Task: estimate the ML-hybrid DFT (HSE06) result for monoclinic AgBiPbSe3 (space group P21/m).
Answer: estimated band gap 1.25 eV

Task: estimate the ML-hybrid DFT (HSE06) result for orthorhombic CdPb3Se4 (space group Cmmm).
Answer: estimated band gap 0.40 eV

Q: What does ML-hybrid DFT (HSE06) give for rhombohedral Cu13H26Au3C18N9 (space group R-3m)?
A: The estimated band gap is 1.55 eV.

Q: What does ML-GW (G0W0 from HSE06) give for monoclinic Sn2RbCsI6 (space group P21/m)?
A: The estimated band gap is 2.19 eV.

Q: What does ML-G0W0 with spin-orbit coupling give for tetragonal MgCdSe2 (space group P-4m2)?
A: The estimated band gap is 2.97 eV.

Q: What does ML-hybrid DFT (HSE06) give for orthorhombic InCe3S6 (space group Cmc21)?
A: The estimated band gap is 2.37 eV.

Task: estimate the ML-hybrid DFT (HSE06) result for tetragonal Ca3O5Si (space group I4/mcm).
Answer: estimated band gap 5.62 eV

Q: What does ML-hybrid DFT (HSE06) give for triclinic C9H11CoO2Se (space group P-1)?
A: The estimated band gap is 3.70 eV.

Task: estimate the ML-hybrid DFT (HSE06) result for Hf3In2BN4 (space group P3m1).
Answer: estimated band gap 0.00 eV

Q: What does ML-G0W0 with spin-orbit coupling give for monoclinic PdGe2O6 (space group C2/c)?
A: The estimated band gap is 3.43 eV.

Task: estimate the ML-hybrid DFT (HSE06) result for triclinic BaMn2Ga4O14 (space group P1).
Answer: estimated band gap 2.15 eV

Q: What does ML-GW (G0W0 from r²SCAN) give for tetragonal Zr3MgCa3O10 (space group I4/mmm)?
A: The estimated band gap is 5.43 eV.